Estimates for ideal, clean interfaces

Formula; Functional; Remark; Work of separation [J/m2]
Pnma ZrGe(001) on Fd-3m LiGa(111); surrogate r2SCAN+rVV10; -; 1.4
Fm-3m ScSe(100) on Fd-3m HfW2(111); surrogate r2SCAN+rVV10; -; 2.3
R-3m Ti5Al2C3(0001) on Pnma BeAl2O4(101); surrogate r2SCAN+rVV10; this method failed a lab check: work of separation; 2.3
Zr(10-11) on Pd5B2(100); surrogate r2SCAN+rVV10; -; 3.9
I4/mcm Ta2Ni(110) on Im-3m Cr(100); surrogate r2SCAN+rVV10; -; 4.1
ZrRu(110) on PdSi(111); surrogate r2SCAN+rVV10; -; 3.9
Fdd2 PtF4(110) on P63/mmc Al5C3N(0001); surrogate r2SCAN+rVV10; -; 1.7
Nb3Sn(110) on Rh(100); surrogate r2SCAN+rVV10; -; 5.6
TiAl(101) in contact with baryte-type BaSO4(100); surrogate r2SCAN+rVV10; this method failed a lab check: a work of adhesion's change between two substrates; 0.8
LaMg2(111) on NbPd3(112); surrogate r2SCAN+rVV10; -; 2.9
TaIr3(111) on Mo5Ge3(101); surrogate r2SCAN+rVV10; -; 4.7
R-3m KDyS2(0001) on R-3m Sr2NBr(0001); surrogate r2SCAN+rVV10; -; 0.3
CaTe(100) on trigonal GeO2(01-11); surrogate r2SCAN+rVV10; -; 1.4
R-3m B6P(10-11) on P-3m1 Ba3MgNb2O9(01-11); surrogate r2SCAN+rVV10; -; 1.5
Fddd Ag2SO4(011) on Pnma BaH2(100); surrogate r2SCAN+rVV10; -; 1.6
cubic CdS(110) on ZnAl2Te4(100); surrogate r2SCAN+rVV10; -; 0.2